rhombohedral V2LaSr3O4 (R3m) was studied in ML-DFT-r2SCAN, where its DOS at the Fermi level equals 0.246 per eV per atom. Within ML-DFT-r2SCAN, monoclinic Cs4Ca4SiAuCl7 (P21/c) is found to have an electronic band gap at the r2SCAN level without SOC of 0.92 eV.